Estimated by a model fitted to DFT

Within surrogate r²SCAN+rVV10, Sn(100) deposited on β-NaFeO2-structured LiGaO2(100) (remark: this method failed a lab check: a work of adhesion's change between two substrates) is found to have a work of separation of 1.19 J/m². ErMg(111) on top of PdCoO2(0001) was studied in surrogate r²SCAN+rVV10, where its work of separation equals 5.69 J/m². TiAl(101) on Sn-ended Ti2SnC(0001) (211 MAX structure) was studied in surrogate r²SCAN+rVV10 (remark: this method has passed no lab check, and failed one on pairs that react), where its work of separation equals 2.8 J/m². Within surrogate r²SCAN+rVV10, SiC(111)B (F-43m) on top of CaI2(0001) is found to have a work of separation of 0.31 J/m².